Estimated by a model fitted to DFT

wurtzite AlN [P63mc], C on Al's site next to S on N's site by estimated hybrid DFT (HSE06) (remark: shallow levels aren't counted) -> acceptor ionization energy (0/1-) 4.33 eV
HZO [Pc], Si(Hf)-C(Zr), chemically ordered alloy by estimated hybrid DFT (HSE06) (remark: shallow levels aren't counted) -> (2-/4-) charge transition level above the VBM 4.94 eV
zinc-blende boron nitride, Ti(B)-Cl(N) by ML-hybrid DFT (HSE06) -> pairing energy for Cl(N) (q = 0) + Ti(B) (q = 0) -> (Cl(N)-Ti(B)) (q = 0) (isolated defects minus complex) 2.21 eV
InGaZnO4 [P2/m], interstitial Cr next to interstitial O, an ordered alloy by surrogate hybrid DFT (HSE06) (remark: shallow levels aren't counted) -> (0/1-) charge transition level below the CBM 0.11 eV
θ-aluminum oxide, Ti(Al)-Ta(Al) by ML-estimated hybrid DFT (HSE06) (remark: shallow levels aren't counted) -> (3+/2+) charge transition level above the VBM 2.58 eV
β-Si3N4 [P63/m], Te on N's site next to Zn on Si's site by ML-hybrid DFT (HSE06) -> pairing energy for neutral defects (isolated defects minus complex) 6.65 eV
rutile (titanium dioxide), Cu(i)-Sr(Ti) by ML-predicted hybrid DFT (HSE06) (remark: shallow levels aren't counted) -> (2+/0) charge transition level above the VBM 0.58 eV
zinc-blende SiGe [F-43m], La(Ge)-B(Si), chemically ordered alloy by estimated hybrid DFT (HSE06) (remark: shallow levels aren't counted) -> (1+/0) charge transition level above the VBM 0.09 eV
hafnium silicate [I41/amd], V(Hf)-Ge(Hf) by surrogate hybrid DFT (HSE06) (remark: shallow levels aren't counted) -> (2+/1+) charge transition level above the VBM 0.37 eV
diamond-cubic carbon, C-vacancy-assisted migration of C-site Si, charge state -1 by ML-hybrid DFT (HSE06) -> migration barrier 7.92 eV
tetragonal rutile tin dioxide, Sc(Sn)-O(Sn) by ML-predicted hybrid DFT (HSE06) -> pairing energy for O(Sn) (q = +2) + Sc(Sn) (q = 0) -> (O(Sn)-Sc(Sn)) (q = +2) (isolated defects minus complex) 1.23 eV
HfO2 [Pca21], Mg on Hf's site next to S on O's site by surrogate hybrid DFT (HSE06) -> pairing energy for neutral defects (isolated defects minus complex) 3.5 eV
LaAlO3 [R-3c], In migration by the interstitial mechanism, rhombohedral, charge +3 by estimated DFT (r2SCAN) -> migration barrier 1.22 eV
La2O3 [P-3m1], Cd migration by the vacancy mechanism, hexagonal, on La's site, paired with a vacancy of La, charge -4 by estimated DFT (r2SCAN) -> migration barrier 1.46 eV
wurtzite gallium nitride, Si(N)-As(N) by ML-estimated hybrid DFT (HSE06) -> pairing energy for Fermi level at the conduction band minimum (isolated defects minus complex) 0.11 eV
diamond-cubic silicon, Se interstitial migration, charge state +1 by ML-estimated DFT (r2SCAN) -> migration barrier 1.34 eV